Machine-learning estimates, not calculations

- cubic ThN(100)/hexagonal Ho(0001) interface: surrogate r2SCAN+rVV10 work of separation 2.3 J/m²
- Fm-3m Ir(100) on I-42m Cu2CdSiTe4(001): surrogate r2SCAN+rVV10 (remark: this method failed a lab check: work of separation) work of separation 2.7 J/m²
- tetragonal Hf₂Ge(112)/orthorhombic InS(010) interface: surrogate r2SCAN+rVV10 (remark: this method failed a lab check: work of separation) work of separation 2.8 J/m²
- cubic TiRu(111)/rhombohedral IrF₃(01-12) interface: surrogate r2SCAN+rVV10 (remark: this method failed a lab check: work of separation) work of separation 3 J/m²
- cubic PtP₂(110)/orthorhombic LaFeO₃(100) interface: surrogate r2SCAN+rVV10 work of separation 1.6 J/m²
- Pm-3m LaPb3(110) on Pbam Pb3O4(100): surrogate r2SCAN+rVV10 (remark: this method failed a lab check: work of separation) work of separation 2.1 J/m²
- orthorhombic ScSi(010)/trigonal La₂O₃(01-11) interface: surrogate r2SCAN+rVV10 (remark: this method failed a lab check: work of separation) work of separation 1.7 J/m²
- Pm-3m MgPd(111) on Fm-3m TaC(100): surrogate r2SCAN+rVV10 work of separation 2.2 J/m²
- C54-structured TiSi₂(010)/CuAu(101) interface: surrogate r2SCAN+rVV10 (remark: this method has passed no lab check, and failed one on pairs that react) work of separation 2.9 J/m²
- cubic CoAl(111)/orthorhombic Li₂PdO₂(011) interface: surrogate r2SCAN+rVV10 (remark: this method failed a lab check: work of separation) work of separation 1.6 J/m²
- trigonal HfS₂(0001)/SiC(110) [F-43m] interface: surrogate r2SCAN+rVV10 work of separation 0.4 J/m²
- AlB2-type YSi₂(11-20)/orthorhombic IrSi(010) interface: surrogate r2SCAN+rVV10 work of separation 2.6 J/m²
- hexagonal Hf₃Al₃C₅(0001)/orthorhombic PtSi(101) interface: surrogate r2SCAN+rVV10 work of separation 3.1 J/m²
- P63/mmc Sr(10-10) on Cmcm BaPd(010): surrogate r2SCAN+rVV10 work of separation 0.7 J/m²
- C15 NdPt₂(111)/tetragonal MoO₂(100) interface: surrogate r2SCAN+rVV10 work of separation 2.8 J/m²
- bcc Nb(100)/hexagonal Tc(0001) interface: surrogate r2SCAN+rVV10 work of separation 4.7 J/m²
- bcc Mo(110)/tetragonal ZnSnAs₂(110) interface: surrogate r2SCAN+rVV10 (remark: this method failed a lab check: work of separation) work of separation 2.7 J/m²
- Fm-3m Co2MnSi(110) on Pm-3m AuZn(111): surrogate r2SCAN+rVV10 work of separation 2.7 J/m²
- hexagonal Hf(10-10)/cubic VH₂(110) interface: surrogate r2SCAN+rVV10 work of separation 3.5 J/m²
- cubic ZrIr₃(111)/orthorhombic BaTiO₃(100) interface: surrogate r2SCAN+rVV10 (remark: this method failed a lab check: work of separation) work of separation 2 J/m²
- tetragonal TaP(101)/fcc Cu(100) interface: surrogate r2SCAN+rVV10 work of separation 3.2 J/m²
- tetragonal Pd₄S(110)/tetragonal Ti₅Te₄(110) interface: surrogate r2SCAN+rVV10 work of separation 2.2 J/m²
- cubic Ir(100)/hexagonal NbSe₂(0001) interface: surrogate r2SCAN+rVV10 work of separation 2 J/m²
- C40 TaGe₂(10-11)/orthorhombic ZrPtGe(101) interface: surrogate r2SCAN+rVV10 work of separation 2.8 J/m²
- cubic ScSe(100)/L12 ScRh₃(100) interface: surrogate r2SCAN+rVV10 work of separation 3.2 J/m²
- P63/mmc Hf(10-11) on Pm-3m ZrRu(111): surrogate r2SCAN+rVV10 work of separation 4.7 J/m²
- hexagonal C(0001)/rhombohedral NaInSe₂(11-20) interface: surrogate r2SCAN+rVV10 (remark: this method failed a lab check: work of separation) work of separation 0.2 J/m²
- cubic HfC(100)/tetragonal Sn(101) interface: surrogate r2SCAN+rVV10 work of separation 1.5 J/m²
- orthorhombic Y₄C₅(010)/cubic DyH₂(111) interface: surrogate r2SCAN+rVV10 work of separation 2.2 J/m²
- Nb(110) on TaN-ended TaN(10−11) (tungsten carbide structure): surrogate r2SCAN+rVV10 (remark: this method has passed no lab check, and failed one on pairs that react) work of separation 4.6 J/m²
- fcc Cu(111)/cubic TiRu(111) interface: surrogate r2SCAN+rVV10 work of separation 3.6 J/m²
- orthorhombic AuSn₄(010)/monoclinic Al₂O₃(100) interface: surrogate r2SCAN+rVV10 (remark: this method failed a lab check: work of separation) work of separation 0.3 J/m²